Machine-learning estimates, not calculations

[estimated r2SCAN+rVV10] LaCu₂ (10-11) on top of TaAs₂ (20-1): ideal work of separation = 2.5 J m-2
[estimated r2SCAN+rVV10] HfH₂ (112) on top of SrMg (100): ideal work of separation = 1.9 J m-2
[estimated r2SCAN+rVV10] Sr₂NI (0001) on top of Rb₂SnCl₆ (111): ideal work of separation = 0.2 J m-2
[estimated r2SCAN+rVV10] GaP (100) on top of Tb₂O₂Te (102): ideal work of separation = 1 J m-2
[estimated r2SCAN+rVV10] SiO₂ (100) [P4₁2₁2] on top of Ca₃AsN (100): ideal work of separation = 3.8 J m-2
[estimated r2SCAN+rVV10] Fm-3m Ag(110) on P21/c Ca3WO6(010) (remark: this method failed a lab check: work of separation): ideal work of separation = 1 J m-2
[estimated r2SCAN+rVV10] CuGaS₂ (110) on top of Cu₂SnS₃ (010): ideal work of separation = 1.4 J m-2
[estimated r2SCAN+rVV10] Pt₂Ge (10-11) on top of Ru (10-10): ideal work of separation = 3.8 J m-2
[estimated r2SCAN+rVV10] MnAl (001) on top of cubic SrZrO₃ (110) (remark: this method failed a lab check: work of separation): ideal work of separation = 1.7 J m-2
[estimated r2SCAN+rVV10] ZrGeTe₄ (010) on top of MgAl₂O₄ (110): ideal work of separation = 0.4 J m-2
[estimated r2SCAN+rVV10] Ca (110) on top of Hf₃AlN (001): ideal work of separation = 1.8 J m-2
[estimated r2SCAN+rVV10] P21/c Pt5Se4(001) on C2/c SrGa4O7(001) (remark: this method failed a lab check: work of separation): ideal work of separation = 0.9 J m-2
[estimated r2SCAN+rVV10] TlI (111) on top of CuGaSe₂ (110): ideal work of separation = 0.3 J m-2
[estimated r2SCAN+rVV10] P-6m2 TaN(10-11) on Fd-3m Co3O4(110) (remark: this method failed a lab check: work of separation): ideal work of separation = 4.2 J m-2
[estimated r2SCAN+rVV10] Pd₃Sn (100) on top of IrGe (001): ideal work of separation = 3.2 J m-2
[estimated r2SCAN+rVV10] Ti₂GaN (10-10) on top of AgInS₂ (101) (remark: this method failed a lab check: work of separation): ideal work of separation = 1.3 J m-2